Estimates, from a fitted model

ML-estimated elastic constant C12 [GPa]:
yttrium lanthanum oxide Y1.4La0.6O3 | 100
barium thioaluminate (BaAl2S4) | 24
magnesium iron oxide MgFeO2 | 110
intermetallic Rh0.7Mn0.3 | 170
Ca2.99Mg0.01Fe1.95Al0.05Si3O12 (Ia-3d, no. 230) | 90
Al2Mg3Ge3O12 | 110
BCoO3 | 150
intermetallic Cr0.08Ir0.92 | 190